All results below come from a machine-learned surrogate that estimates what the named method would give; none is a calculation or measurement. Some random noise has been added.

Going by ML-predicted HSE06, the pair binding energy (neutral charge states, negative if unbound) for an extra Hf atom between lattice sites and Si at a site normally held by O in adjacent positions in the polar orthorhombic HfO2 lattice should be 2.59 eV.
Based on ML-predicted HSE06, the complex binding energy (sum of the two neutral formation energies minus that of the neutral pair) for monolayer WSe2 with Na on the W sublattice sitting right next to a vacancy left by a missing Se atom is estimated at 1.57 eV.
ML-predicted HSE06 puts the pairing energy (isolated neutral defects minus neutral pair, positive if bound) for GeO2 (P42/mnm) containing a vacancy left by a missing Ge atom and an interstitial O atom as nearest neighbours at 4.3 eV.
Evaluating the neutral-pair binding energy (positive when the pair is more stable than its separate neutral parts) for the nearest-neighbour pair of the Nb_i defect and Mg substituting for N in orthorhombic Si2N2O with ML-predicted HSE06 gives 4.5 eV.
If you need the binding energy for an adsorbed Cl atom as a nearest neighbour of Ba occupying one W site in monolayer WS2 (remark: all defects neutral), ML-predicted HSE06 gives about 4.7 eV.
With the ML-predicted HSE06 functional, the binding energy (cost of moving the two defects far apart, all species neutral) for F on the O sublattice immediately neighbouring an interstitial Ag atom in ZrO2 works out to 0.4 eV.
Going by ML-predicted HSE06, the pair binding energy (neutral charge states, negative if unbound) for an adsorbed Zr atom next to a single Bi atom replacing Te in monolayer MoTe2 should be 1.1 eV.
Estimated defect-pair binding energy for a defect pair in cuprite Cu2O with the Cl-on-O substitution next to a single Mn interstitial (remark: all defects neutral) (ML-predicted HSE06): 1.24 eV.
